Approximate values: calculated results with some random noise added.

Applied to aluminum replacing silicon at site 2 (surrounded by 3 Co and 4 Si) in atomic plane 1 of sample 1 of an amorphous Co0.50Si0.50 contact on silicon, approximate HSE06 with spin–orbit coupling gives the change in electron barrier height (ΔΦB,n) as about -0.06 eV.
What does approximate r2SCAN (VASP, relaxed, k points: 4) give for the change in electron barrier height (ΔΦB,n) of B substituting for Si in plane 3 (site 2, 4 Si neighbors) at the a-Ni0.50Si0.50/Si interface, sample 1? about 0.3 eV.
Going by approximate r2SCAN (VASP, unrelaxed, k points: 2), the change in electron barrier height (ΔΦB,n) for the As-doped a-Ti0.33(Si,Ge)0.67/Si0.5Ge0.5 contact (sample 2, dopant on Ge site 5 of the film, next to 5 Ti, 1 Ge and 1 Si) should be 0.0 eV.
The approximate r2SCAN (VASP, unrelaxed, spin orbit: False) prediction for the change in electron barrier height (ΔΦB,n) of In_Ge at film site 11 of the a-Ti0.50(Si,Ge)0.50/Si0.5Ge0.5 contact (wide sample 4, neighbors: 4 Ti, 2 Ge, 1 Si) is -0.08 eV.
The approximate r2SCAN (VASP, unrelaxed, k points: 4) number for the change in electron barrier height (ΔΦB,n) of phosphorus replacing silicon at site 2 (surrounded by 1 Ti and 4 Si) in atomic plane 2 of sample 26 of an amorphous Ti0.50Si0.50 contact on silicon is -0.1 eV.
The approximate HSE06 with spin–orbit coupling functional places the change in electron barrier height (ΔΦB,n) for Sb substituting for Si in plane 4 (site 4, 4 Si neighbors) at the a-Ti0.50Si0.50/Si interface, sample 14 at about -0.6 eV.
The approximate r2SCAN (Ansatz, on VASP's structure, k points: 4) change in electron barrier height (ΔΦB,n) for Si-site Se at the junction of amorphous Ti0.33(Si,Ge)0.67 with Si0.5Ge0.5 (sample no. 4, layer 3, site no. 1, local environment: 3 Ge, 1 Si) is -0.63 eV.
System: wide sample 6 of the Sb-doped a-Ti0.50(Si,Ge)0.50/Si0.5Ge0.5 contact stack (dopant on Ge site 24 of the film, coordination shell of 7 Ti); functional: approximate r2SCAN (VASP, relaxed); change in electron barrier height (ΔΦB,n): 0.1 eV.
In the approximate HSE06 with spin–orbit coupling description of substitutional B on Si site 5 (1 Ti and 4 Si neighbours) in plane 1 of the a-Ti0.50Si0.50/Si contact (wide sample 6), the change in electron barrier height (ΔΦB,n) is about 0.0 eV.
Q: What is the approximate r2SCAN (Ansatz, on VASP's structure) change in electron barrier height (ΔΦB,n) for the phosphorus impurity in a cavity of the amorphous Ti0.50Si0.50 overlayer at its contact with the silicon substrate (site 3, neighbouring 4 Ti and 4 Si, sample 17)? A: about -0.06 eV.
If you need the change in electron barrier height (ΔΦB,n) for Sb for Si in plane 2 (site 2, with 1 Ti and 4 Si as neighbours) at a contact of amorphous Ti0.50Si0.50 on Si, sample 7, approximate r2SCAN (Ansatz, unrelaxed) gives about -0.24 eV.
Next is tin replacing silicon at site 2 (surrounded by 1 Hf and 4 Si) in atomic plane 2 of sample 3 of an amorphous Hf0.50Si0.50 contact on silicon, where approximate r2SCAN (VASP, relaxed, spin orbit: False) puts the change in electron barrier height (ΔΦB,n) at 0.22 eV.
Evaluating the change in electron barrier height (ΔΦB,n) for P for Si in plane 5 (site 1, with 1 Ge and 3 Si as neighbours) at a contact of amorphous Ti0.62(Si,Ge)0.38 on Si0.5Ge0.5, sample 3 with approximate r2SCAN (VASP, relaxed, force limit: 0.01, k points: 4) gives about -0.67 eV.
Evaluating the change in electron barrier height (ΔΦB,n) for Si-site P at the junction of amorphous Ti0.50(Si,Ge)0.50 with Si0.5Ge0.5 (sample no. 2, layer 3, site no. 1, local environment: 2 Ge, 2 Si) with approximate HSE06 with spin–orbit coupling gives about -0.33 eV.
